Machine-learning estimates, not calculations

compound, theory, remark, work of separation [J/m²]
rhombohedral Y₂C(0001)/tetragonal BaWO₄(101), ML-r²SCAN+rVV10, this method failed a lab check: work of separation, 0.85
I4/mcm Ta5Ge3(101) on Pm-3m LaPd3(111), ML-r²SCAN+rVV10, -, 2.96
Pnma FeB(210) on Pm-3m HoHg(110), ML-r²SCAN+rVV10, -, 2.67
hexagonal WN(0001)/hexagonal K₃P(101̄0), ML-r²SCAN+rVV10, this method failed a lab check: work of separation, 1.68
Ru(0001) in contact with Si-terminated Mo₃Si(110), ML-r²SCAN+rVV10, "this method has passed no lab check, and failed one on pairs that react", 4.56
Fm-3m TiC(100) on Pm-3m FeRh(100), ML-r²SCAN+rVV10, -, 4.52
R-3m Bi(01-12) on P63/mmc Zr(10-10), ML-r²SCAN+rVV10, -, 2.54
orthorhombic BaCO₃(001)/rhombohedral RbHoSe₂(101̄1), ML-r²SCAN+rVV10, -, 0.54
cubic Ca(111)/PbFCl-type NdOCl(001), ML-r²SCAN+rVV10, this method failed a lab check: work of separation, 0.56
tetragonal TiAl(101)/rhombohedral LaCuO₃(101̄4), ML-r²SCAN+rVV10, -, 5.68
trigonal Sc₂C(011̄1)/orthorhombic Ru₅Si₃(010), ML-r²SCAN+rVV10, -, 3.59
fcc Ni(100)/tetragonal LaCuOS(001), ML-r²SCAN+rVV10, this method failed a lab check: work of separation, 2.51
FeB-type ZrGe(001)/rhombohedral PtTe(0001), ML-r²SCAN+rVV10, -, 1.37
Fm-3m TbTe(100) on Fd-3m LaNi2(111), ML-r²SCAN+rVV10, -, 1.4
orthorhombic Na₂PtO₂(011)/orthorhombic CaTiO₃(100), ML-r²SCAN+rVV10, -, 0.98
rhombohedral GaF₃(101̄4)/orthorhombic LaFeO₃(100), ML-r²SCAN+rVV10, -, 1.69